crystal, space group, case, theory, remark, result
MgZrSe3, No. 148, -, ML-r2SCAN+rVV10, -, formation enthalpy -1.5 eV atom⁻¹
NiZn, Cmcm, "neutral Ni vacancy, Ni-rich", ML-DFT-r2SCAN, -, defect formation energy 0.9 eV
"Hf3Lu–a-ZrO2 interface, with 7 interfacial O atoms per nm²", -, -, ML-DFT-r2SCAN, a learned potential made the glass, work per unit area to separate the interface without relaxation 3.7 J/m^2
a-La31.1Al5.6Si3.6O54.3N5.4, -, -, ML-r2SCAN+rVV10, a learned potential made the glass, density ρ 5.7 g/cc
amorphous B58Si29Al13 oxide, -, -, ML-r2SCAN+rVV10, a learned potential made the glass, density ρ 2.0 g/cc
a-Sn-B-P-Zn-O (cation ratio Sn:B:P:Zn = 59:20:15:6), -, -, ML-r2SCAN+rVV10, a learned potential made the glass, energy of formation ΔEf -2.0 eV atom⁻¹
Bi2PN, No. 4, -, ML-r2SCAN+rVV10, -, predicted energy gap 0.0 eV
La2Pt2Ag3, No. 12, -, ML-DFT-r2SCAN, -, free-carrier plasma frequency 3.7 eV
CdZrO3, No. 33, -, ML-DFT-HSE06, -, ε_inf 4.5
Cs8CaMg6CdF24, Pnma, -, ML-DFT-HSE06, -, predicted energy gap 7.9 eV
Dy2Cu(SO4)2(RuO3)2, No. 2, "(0 1 0) surface plane, from the bulk band edges", ML-DFT-r2SCAN, 4f levels left out, ionisation energy 6.1 eV
Sr2Li3P13Se6, No. 14, -, ML-r2SCAN+rVV10, -, effective mass (holes) 1.8 mₑ
Gd3Si2O8F, No. 46, (1 0 0) surface plane, ML-DFT-r2SCAN, -, ionisation energy 6.2 eV
K2GaAlS4, No. 123, "fluorine dopant on an aluminum site (FAl), in the growth regime where the defect forms most readily", ML-r2SCAN+rVV10 with HSE06 band edges, further charges may be stable, defect formation enthalpy with the Fermi energy at midgap 2.2 eV
a-La34.9Ti11O13.5N40.6, -, -, ML-r2SCAN with HSE06's shift, a learned potential made the glass; this method failed a lab check, predicted Tauc gap energy ET 2.7 eV
a-(Hf0.69Te0.31)O2, -, -, ML-DFT-r2SCAN, a learned potential made the glass, static dielectric constant ε0 18
I4/mmm In(101) on R-3m CuGaO2(01-12), -, -, ML-r2SCAN+rVV10 with HSE06 band edges, this method failed a lab check, Schottky barrier to the conduction band 0.7 eV
amorphous As68Al32 oxide, -, -, an ML model of a learned potential, -, density ρ 3.3 g/cc
MgCdSi2As4, I-4, at 300 K, ML-DFT-r2SCAN, -, κL (isotopically pure) 10 W/(m K)
AgInP2Se6, No. 163, nitrogen dopant on a selenium site (NSe), ML-r2SCAN+rVV10 with HSE06 band edges, further charges may be stable, (0/1-) charge transition level above the VBM 0.4 eV
Sc2ON2H2, No. 8, "scandium vacancy migration, ion charge: 2, path: the easiest", ML-r2SCAN on a learned potential's paths, -, migration barrier 1.9 eV
Hf3Zr6RePd4W, No. 14, -, ML-DFT-r2SCAN, -, bulk modulus B 145 GPa
CaAl2/InP(100) Schottky junction, -, -, ML-DFT-r2SCAN, -, interfacial energy per unit area (γ_int) -0.3 J/m^2
Li2VGa2Co2Rh, R-3m, -, ML-DFT-r2SCAN, -, modulus of rigidity 74 GPa
Pb5Zr5O14, P1, -, ML-r2SCAN+U, -, electron effective mass m* 0.7 mₑ
Rb2MgWO2(PO4)2, No. 92, -, ML-DFT-r2SCAN, -, formation enthalpy -2.6 eV atom⁻¹
ScAsS3, No. 148, -, ML-DFT-r2SCAN, -, r2SCAN electronic dielectric constant 7.6
YCdInS4, No. 74, -, ML-DFT-HSE06, -, predicted energy gap 1.8 eV
"a-Se-Si-S (16 at.% Si and 13 at.% S, balance Se)", -, -, ML-r2SCAN+rVV10, a learned potential made the glass, Young's modulus 11 GPa
"largely disordered PdY–a-HfSiO4 interface, with 4.5 interfacial O atoms per nm²", -, -, ML-DFT-r2SCAN, a learned potential made the glass; this method failed a lab check, gate electrode EWF 3.8 eV
"SrZrO3/KNbO3, strained to PbSnO3 (001)", -, -, an ML model of a dielectric-dependent hybrid + SOC, this method failed a lab check, conduction band offset Ec(KNbO3) − Ec(SrZrO3) -2.5 eV
Mo(100)–monolayer α-In2Se3 (octahedral In down) interface, -, -, ML-r2SCAN+rVV10, -, energy per unit area to separate the interface into unrelaxed slabs 5.4 J/m^2